Estimates from a network trained on simulations for possibly hypothetical materials (not calculations):

Crystal; Space group; Method; Worst-axis ρ_0λ [×10⁻¹⁶ Ω m²]
AgMg14Rh; Amm2; ML-DFT-r2SCAN; 17.3
TaNi6Zn5; Cmmm; ML-DFT-r2SCAN; 32.8
Sc₄Ru₂PdP; R3̄m; ML-DFT-r2SCAN; 18.9
ZrAu₄Ga₂; R3̄m; ML-DFT-r2SCAN; 14.6
Sn₄InTe₃; I4/mmm; ML-r2SCAN+rVV10; 27.8
Pt₃Cu₂; R3̄m; ML-DFT-r2SCAN; 15.5
MnNi6Ge; P4/mmm; ML-DFT-r2SCAN; 12.4
Mg₃Ni₂Ir₃B; P6̄2m; ML-DFT-r2SCAN; 18.1
RuSi3B4C3; P3m1; ML-DFT-r2SCAN; 109
Cu₃Ag₈Zn₃; Immm; ML-DFT-r2SCAN; 12.2
La₆RhPd₂; P2₁/c; ML-DFT-r2SCAN; 36.8
Mg8Rh2Pt; Immm; ML-DFT-r2SCAN; 19.2
Sr4Co6SnBiAu8; Imm2; ML-DFT-r2SCAN; 54
Ba₂OPt₃Al₄; P4̄m2; ML-DFT-r2SCAN; 53
ScNiMnGa5; Imm2; ML-DFT-r2SCAN; 35.9
Ba₂Zr₄V₄Zn₇Ir₅; C2/m; ML-DFT-r2SCAN; 57
Mg₄Pt₂Ag; I4/mmm; ML-DFT-r2SCAN; 15.4
CaMg4Ga4; I4/mcm; ML-DFT-r2SCAN; 21.2
TaPt5As; P4/mmm; ML-DFT-r2SCAN; 23.9
BaPdGa₄; P4̄m2; ML-DFT-r2SCAN; 24.3
La2AlInPtAu4S3; P-42m; ML-DFT-r2SCAN; 70
ZrAlNiSi₂; I4̄m2; ML-DFT-r2SCAN; 19.2
ZnSn₂Ir₆RuAu₆; C2/c; ML-DFT-r2SCAN; 27.2
ScMn₆WGe₅; P6̄m2; ML-DFT-r2SCAN; 55
Sc2ZrGe2; C2/c; ML-DFT-r2SCAN; 32.0
CoNi₆In; P4/mmm; ML-DFT-r2SCAN; 11.3
Cr₃Ni₃Pd; Amm2; ML-DFT-r2SCAN; 23.7
SrTi₅Zn₄; I4/mmm; ML-DFT-r2SCAN; 134
Zr2Sc6Rh; C2/m; ML-DFT-r2SCAN; 35.1
Zr₃Ir₂In₄; P6̄; ML-DFT-r2SCAN; 55
Sr2RhSnGa2; P-4; ML-DFT-r2SCAN; 42.5
TaVGa₄Sn₂; Cm; ML-DFT-r2SCAN; 36.5